Output of a DFT surrogate for real and hypothetical materials (not simulated directly).

We ran ML-DFT-r2SCAN on Zr8Ni21 [P2/m] and found that its compression modulus is 184 GPa.
When tetragonal VGa8Pt10 [P4/mmm] is calculated with ML-DFT-HSE06, the predicted bandgap energy is 0.0 eV.
We ran ML-DFT-r2SCAN on the (021) orthorhombic La2Al2In surface [Cmcm] and found that its work function φ is 3.0 eV.
When Ti2Ga3 on top of 3C-SiC (110) is calculated with ML-r²SCAN with HSE06 band edges (remark: this method failed a lab check), the n-type Schottky barrier is 0.4 eV.
We ran ML-DFT-r2SCAN on tetragonal ordered SrY4Ni2As1.5P3.5 [P-4m2] and found that its predicted bandgap energy is 0.0 eV.
We ran ML-r²SCAN+rVV10 on Na2AlGa3SiTe9 [I-4] and found that its effective mass of holes is 0.9 m_e.
When ZrSi on top of CdSe (10-10) is calculated with ML-DFT-r2SCAN, the interface energy is 0.1 J/m².
We ran ML-DFT-r2SCAN on Nb in dilute solid solution in 3C-Ag and found that its E_sol relative to the pure solute element is 1.8 eV.
When Al_i migration in cubic ordered Al0.875Ga0.125P [F-43m] (ion charge: 3, path: the easiest) is calculated with ML-r²SCAN+rVV10 on a learned potential's paths, the diffusion energy barrier is 1.4 eV.
When TiN (001) deposited on Si2N2O (110) (sinoite structure) is calculated with ML-r²SCAN+rVV10 with HSE06 band edges, the n-type Schottky barrier is 3.7 eV.
When tetragonal Y8SiZn2 [I4mm] is calculated with ML-DFT-r2SCAN, the shear elastic modulus is 28 GPa.
When Si0.09375Ge0.90625/Zn0.3125Cd0.625Mg0.0625S on InP(001) is calculated with ML-HSE06 with spin–orbit coupling (remark: this method failed a lab check), the barrier height for electrons going from Si0.09375Ge0.90625 to Zn0.3125Cd0.625Mg0.0625S is 0.0 eV.